{"formula": "YSi(001)/CoAl2O4(110)", "xc": "ML-r2SCAN+rVV10 with HSE06 band edges", "remark": "this method failed a lab check", "n-type Schottky barrier height [eV]": 2.2}